{"formula": "stack with a mixed oxide of aluminum (50%) and lanthanum (50%) between amorphous SiO2 and amorphous HfO2", "xc": "ML-r²SCAN", "remark": "a learned potential made the glass; this method failed a lab check; the HfO2 is largely crystalline", "threshold voltage shift [V]": -0.351}
{"formula": "trigonal silver(I) hexafluorophosphate (AgPF6)", "sg": "P-31c", "xc": "ML-r²SCAN", "static dielectric constant κ": 4.76}
{"formula": "In2W3N4", "sg": "R-3m", "case": "(01-15) surface", "xc": "ML-r²SCAN", "work function Φ [eV]": 4.24}
{"formula": "amorphous Si–Y–La–O–N (24.9 at.% Si, 12.3 at.% Y, 1.2 at.% La, 45 at.% O and 16.6 at.% N)", "xc": "ML-r²SCAN", "remark": "a learned potential made the glass", "energy of formation [eV per atom]": -2.68}
{"formula": "monolayer Sb2Te3 on RhTe2", "xc": "ML-r2SCAN+rVV10", "ideal work of separation (unrelaxed) [J m⁻²]": 0.35}
{"formula": "film of TiO2(101) [P4_2/mnm] on rhombohedral CdCl2(0001)", "xc": "ML-r2SCAN+rVV10 with HSE06 band edges", "valence band offset ΔE_v (positive if lower in CdCl2) [eV]": 1.48}
{"formula": "orthorhombic PrCu2Ge2", "sg": "Imma", "xc": "ML-r²SCAN", "plasma frequency [eV]": 4.56}
{"formula": "amorphous SnPTeSe (atomic ratio Sn:P:Te:Se = 6:22:19:53)", "xc": "ML-r2SCAN+rVV10", "remark": "a learned potential made the glass", "material density [g cm⁻³]": 4.41}
{"formula": "K2S2", "sg": "P-62m", "case": "at 300 K", "xc": "ML-r²SCAN", "lattice contribution to thermal conductivity in the isotopically pure limit [W/(m·K)]": 1.65}
{"formula": "film of tetragonal CuAlS2(101) on tetragonal SnO2(110)", "xc": "ML-r2SCAN+rVV10 with HSE06 band edges", "valence band offset ΔE_v (positive if lower in SnO2) [eV]": 2.56}
{"formula": "trigonal NaCaYH6", "sg": "P3", "xc": "ML-r²SCAN", "K_0 [GPa]": 44.5}
{"formula": "trigonal Sr2InTaO6", "sg": "P3_121", "case": "diffusion of interstitial Sr, ion charge: 2, path: the easiest", "xc": "ML-r2SCAN on a learned potential's paths", "barrier height for migration [eV]": 0.55}
{"formula": "rhombohedral HfNi18Sb4As3", "sg": "R3m", "xc": "ML-r²SCAN", "plasma frequency [eV]": 2.66}
{"formula": "orthorhombic ScRuRhIn", "sg": "Pmmm", "case": "(011) slab", "xc": "ML-r2SCAN+rVV10", "surface energy σ [J m⁻²]": 2.17}
{"formula": "Nd5Ge2Bi", "sg": "I4/mcm", "xc": "ML-r²SCAN", "plasma frequency [eV]": 1.91}
{"formula": "NiZn/CdS(0001)", "xc": "ML-r²SCAN", "γ_int [J m⁻²]": 0.55}
{"formula": "amorphous Si–Ti–B–O–N (30.6 at.% Si, 5.3 at.% Ti, 1.9 at.% B, 37.3 at.% O and 24.9 at.% N)", "xc": "ML-r²SCAN", "remark": "a learned potential made the glass", "dielectric constant κ (static)": 7.16}
{"formula": "YI2Cl", "sg": "P63/mmc", "xc": "ML-r²SCAN", "ΔE_f [eV per atom]": -1.98}
{"formula": "rhombohedral Cr3Ir3N2", "sg": "R-3m", "xc": "ML-HSE", "predicted VBM–CBM gap [eV]": 0.00}
{"formula": "GaN covered by a-Sr0.8Ga0.2O1.1", "xc": "ML-r2SCAN with hybrid band edges", "remark": "a learned potential made the glass; this method failed a lab check", "conduction band offset ΔE_c (positive if lower in GaN) [eV]": 1.20}
{"formula": "tetragonal ordered CdTe0.5Se0.5", "sg": "I-42d", "case": "Te-on-Cd antisite defect", "xc": "ML-HSE", "remark": "further charges may be stable", "ε(0/1-) − E_v [eV]": 1.45}
{"formula": "TiN(110)/1L ZrNCl contact", "xc": "ML-r2SCAN+rVV10", "ideal work of separation (unrelaxed) [J m⁻²]": 1.18}
{"formula": "hexagonal Sc9TiPt10", "sg": "P6_3/m", "case": "neutral missing Ti atom, Ti-rich", "xc": "ML-r²SCAN", "formation enthalpy [eV]": 2.07}
{"formula": "In-doped Ti at 600 K", "xc": "ML-r²SCAN", "grain boundary segregation free energy [eV]": -0.23}